{"compound": "RuBaTeO6", "space_group": "P1", "system": "at 300 K", "method": "ML-DFT (r2SCAN)", "isotope-pure lattice thermal conductivity (LTC) [W/m·K]": 3.7}
{"compound": "MgGa2S2Se2", "space_group": "P-6m2", "method": "ML-DFT (r2SCAN)", "r2SCAN-BTE orientationally averaged lattice thermal conductivity at 300 K in the isotopically pure limit [W/m·K]": 13.8}